Estimates, from a fitted model

Table. ML-estimated band gap [electron volts].
Rb₂In₂.₂₅Ge₀.₇₅CuSe₆ = 1.68
Cs₂Hg₃Br₈ = 3.08
TiAl₂Se₃S₂ = 1.04
KHg₀.₉₇Cd₀.₀₃As = 0.11
Cs₃AlSe₃ = 3.29
CuIn₀.₆₂Ga₀.₃₈Se₂ (I4̄2d) = 1.20
S0.9O0.1 = 2.67
Zn₃P₂Se₈ = 2.23
Bi3Cr2Pb5Br3O14 = 2.03
Tl2CdSiO4 = 3.12
Sr₃Bi(TaO₄)₃ = 3.59
Ge₀.₉₆₉Ga₀.₀₂₆Mo₀.₀₀₅Ir₀.₀₀₀₁O₂ = 4.66
Hg₀.₉₇Cd₀.₀₃I (I4/mmm) = 2.30
Cu2Sn0.62Si0.38S3 = 1.39
AgGaSnSe₄ (Fdd2) = 1.56
CoTe₀.₉₆Ge₀.₀₄O₄ = 2.56
InAlS₃ = 2.85
Zn₃AgSbO₆ = 2.58
CuI₃ = 1.21
PrAg(PSe3)2 (P-31c) = 1.91
Cs₃SrMg₂Sb₂As = 0.97
HgScAgSe₃ = 1.26
K₂Cd₃I₈ = 3.15
Mn₀.₀₃TePb₀.₉₇ = 0.34
Rb₀.₃K₀.₇PrSe₂ = 2.84
Bi₁.₉Cu₀.₁O₃ = 2.41
La₆CdO₁₀ = 4.72
Al₃K₅S₁₆Sb₁₀Se₆ = 1.85
ZnW₀.₈₁Mo₀.₁₉O₄ = 3.40
BaSb2Te4 = 0.49
KMn(TeO₃)₂ = 3.05
In₈Sb₂S₁₅ = 1.95